Surrogate-model predictions

ZrSiO₄ [I4₁/amd, no. 141], P_O-Ta_Zr associate by ML-predicted DFT-HSE06 (remark: shallow levels aren't counted) => transition level above valence band (+6/+4) 1.36 eV
2H-MoS₂, Te_S-Y_Mo associate by ML-estimated DFT-HSE06 (remark: shallow levels aren't counted) => transition level above valence band (0/-1) 0.32 eV
quartz (SiO₂) [P3₂21, no. 154], I_O-S_O associate by surrogate DFT-HSE06 (remark: shallow levels aren't counted) => transition level above valence band (+1/0) 5.9 eV
α-Al₂O₃, Mg_Al-Sr_Al associate by ML-predicted DFT-HSE06 (remark: shallow levels aren't counted) => transition level above valence band (0/-1) 1.29 eV
zinc-blende ZnSe, Al on Zn's site next to B on Zn's site by surrogate DFT-HSE06 (remark: shallow levels aren't counted) => transition level above valence band (+2/0) 2.03 eV
cubic In₂O₃, Ca_In-Cᵢ associate by ML-predicted DFT-HSE06 (remark: shallow levels aren't counted) => transition level above valence band (+3/+1) 2.36 eV
2H-WS₂, Be_W-V_S associate by ML-estimated DFT-HSE06 (remark: shallow levels aren't counted) => transition level above valence band (0/-1) 0.63 eV
rutile TiO₂ [P4₂/mnm, no. 136], Na interstitial paired with a vanadium interstitial by estimated DFT-HSE06 (remark: shallow levels aren't counted) => transition level above valence band (+2/+1) 3 eV
diamond cubic Si, Se_Si-Liᵢ associate by ML-DFT-HSE06 (remark: shallow levels aren't counted) => transition level above valence band (+2/+1) 0.18 eV
ZrHfO₄ [Pc, no. 7], N_O-Coᵢ associate, modeled as an ordered alloy by ML-DFT-HSE06 (remark: shallow levels aren't counted) => transition level above valence band (0/-1) 4.47 eV
ZB InP, Fe_In-S_P associate by surrogate DFT-HSE06 (remark: shallow levels aren't counted) => transition level above valence band (+1/0) 0.22 eV
2H-WSe₂, Ba_W-Crᵢ associate by ML-DFT-HSE06 (remark: shallow levels aren't counted) => transition level above valence band (+1/0) 0.2 eV
rhombohedral perovskite AlLaO₃, Li_Al-P_La associate by ML-estimated DFT-HSE06 (remark: shallow levels aren't counted) => transition level above valence band (0/-2) 3.49 eV
beta-Si₃N₄ [P6₃/m, no. 176], Ga_N-Hᵢ associate by ML-estimated DFT-HSE06 (remark: shallow levels aren't counted) => transition level above valence band (0/-1) 3.19 eV
zinc-blende GaAs, Sb_Ga-V_As associate by estimated DFT-HSE06 (remark: shallow levels aren't counted) => transition level above valence band (+3/+1) 0.23 eV
C [Fd3̄m, no. 227], O_C-Cuᵢ associate by ML-predicted DFT-HSE06 (remark: shallow levels aren't counted) => transition level above valence band (+1/0) 2.06 eV
periclase (MgO), As_Mg-Hᵢ associate by surrogate DFT-HSE06 (remark: shallow levels aren't counted) => transition level above valence band (+3/+2) 1.78 eV
monoclinic HfO₂ [P2₁/c, no. 14], Lu_Hf-Mg_Hf associate by ML-DFT-HSE06 (remark: shallow levels aren't counted) => transition level above valence band (+1/0) 0.51 eV
zinc-blende ZnS, F_S-O_S associate by ML-estimated DFT-HSE06 (remark: shallow levels aren't counted) => transition level above valence band (+1/-1) 2.69 eV
h-BN, N_B-Sc_B associate by ML-estimated DFT-HSE06 (remark: shallow levels aren't counted) => transition level above valence band (0/-1) 4.42 eV
wurtzite GaN, Y_Ga-Fᵢ associate by ML-estimated DFT-HSE06 (remark: shallow levels aren't counted) => transition level above valence band (+1/0) 0.62 eV
zinc-blende AlAs [F-43m], Ta on Al's site next to interstitial vanadium (V, which isn't a vacancy) by surrogate DFT-HSE06 (remark: shallow levels aren't counted) => transition level above valence band (+1/0) 1.7 eV
monoclinic ZrO₂, La_Zr-Crᵢ associate by ML-estimated DFT-HSE06 (remark: shallow levels aren't counted) => transition level above valence band (+1/0) 2.93 eV
sphalerite ZnTe, As_Zn-Si_Te associate by ML-predicted DFT-HSE06 (remark: shallow levels aren't counted) => transition level above valence band (+1/-1) 0.45 eV